AlC6N12Sc3 (space group Pmmn) by ML-r2SCAN => universal elastic anisotropy index 2.49
CSc4Si2 (space group I4/mmm) by ML-r2SCAN => universal elastic anisotropy index 0.46
Y3Cu6Ga5 (space group Immm) by ML-r2SCAN => universal elastic anisotropy index 0.30
Al3Ga2Sc3Sn (space group P-62m) by ML-r2SCAN => universal elastic anisotropy index 0.30
Ir21NiPd3Rh7Ti (space group I4/m) by ML-r2SCAN => universal elastic anisotropy index 0.192
La2Ir4AlGe3 (space group P-4m2) by ML-r2SCAN => universal elastic anisotropy index 0.193
BaGeN2 (space group I-42d) by ML-r2SCAN => universal elastic anisotropy index 1.72
AsC2GaTi4 (space group P-6m2) by ML-r2SCAN => universal elastic anisotropy index 0.126
AsBe3Fe12Si2Ti3W3 (space group P2_1/c) by ML-r2SCAN => universal elastic anisotropy index 0.208
LaY2P3Se6S6 (space group P-1) by ML-r²SCAN+rVV10 => universal elastic anisotropy index 2.29
Y4Ni3Ag4Ir9O12 (space group P21/m) by ML-r2SCAN => universal elastic anisotropy index 1.30
AlFe6Ni12 (space group Im-3) by ML-r2SCAN => universal elastic anisotropy index 0.92
AgBa2In (space group Fm-3m) by ML-r2SCAN => universal elastic anisotropy index 0.43
Ga5LaPt (space group P-1) by ML-r2SCAN => universal elastic anisotropy index 0.51
Cl4Cr2O (space group C2/m) by ML-r²SCAN+U => universal elastic anisotropy index 3.8
Bi3CuRu2 (space group P4/mmm) by ML-r2SCAN => universal elastic anisotropy index 1.02